Approximate values: calculated results with some random noise added.

In approximate r2SCAN, the energy relative to the main interface site (in place of Si, in the first atomic layer of Si) associated with thallium occupying Ge or Si lattice sites at the interface of germanium on (110)-oriented silicon (1.59×10¹⁴/cm²) is 0.14 eV.
Within approximate r2SCAN, the energy relative to the main interface site (in place of Ge, in the interior of Si0.5Ge0.5) for sulfur occupying Ge or Si lattice sites at the interface of Si0.5Ge0.5 on (111)-oriented silicon (1.95×10¹⁴/cm²) (remark: the alloy is an ordered stand-in) comes to 0.16 eV.
For a vacancy of Ga next to interstitial H in zinc-blende GaAs (F-43m) (remark: v_Ga–H_i can rearrange into a lower defect; v_Ga can rearrange into a lower defect), the approximate HSE06 binding energy (positive if they attract) (between neutral defects) is 2.33 eV.
For Ga on In's site next to interstitial F in bixbyite In2O3 (Ia-3) (remark: Ga_In–F_i can rearrange into a lower defect; F_i can rearrange into a lower defect), the approximate HSE06 binding energy (positive if they attract) (between neutral defects) is about 0.24 eV.
